Estimates from a network trained on simulations (not calculations)

AlP0.0625As0.9375/Al0.1875Ga0.8125As0.4375Sb0.5625 interface grown on In0.625Ga0.375P(001); ML-HSE06+SOC (remark: this method failed a lab check); valence band offset ΔEv (positive if lower in Al0.1875Ga0.8125As0.4375Sb0.5625): -1.2 eV
Rh [Fm-3m], dilute limit of Mn doping; ML-r2SCAN; solution energy referenced to the solute's elemental chemical potential: -0.8 eV
Ti3OsO8 [Immm], Os and Ti on each other's sites, charge: 0; ML-r2SCAN; formation energy of a close antisite pair: -0.3 eV
Rb2BrClF8 [Immm]; ML-HSE06; estimated energy gap: 4.9 eV
NbTa on amorphous HfO2; ML-r2SCAN (remark: a learned potential made the glass; this method failed a lab check); effective work function of the metal on the dielectric: 3.7 eV
Ca2CdS4Zn [I-42m], (213)-oriented surface; ML-r2SCAN; surface formation energy: 0.5 J m-2
MgS3Zn2 [Imm2], Mg_Zn–Zn_Mg double antisite, charge: 0; ML-r2SCAN+rVV10; formation energy of a close antisite pair: 0.0 eV
tetragonal Sr2Nb5O9(001) with a tetragonal TiAl3(112) overlayer; ML-r2SCAN+rVV10 (remark: this method failed a lab check); interfacial work of separation: 1.6 J m-2
MgGeH15C12O7 [P1]; ML-r2SCAN+rVV10; effective mass of holes: 10 m_0
As4GeSb4Sn4Zn2 [P4/mmm]; ML-r2SCAN+rVV10; free-carrier plasma frequency: 4.9 eV
BeHgSe2 [P42/m]; ML-r2SCAN+rVV10; me*: 0.5 m_0
BaGeSi3O9 [P-6c2], K on Ba's site; ML-r2SCAN with HSE06 band edges (remark: further charges may be stable); E(0/-1) - E_VBM: 1.3 eV